Calculated results with some random noise added

* low quartz (SiO$_2$), complex of a B-on-Si substitution and an As-on-Si substitution: approximate DFT-HSE06 (remark: the host may rearrange around As_Si–B_Si(-2)) transition level below conduction band (0/-2) 2.81 eV